Estimated by a model fitted to DFT

* monoclinic hafnium(IV) oxide, Mg–O defect pair (Mg_Hf–O_i): ML-predicted HSE E_b (E_F at the CBM, positive if bound) -0.52 eV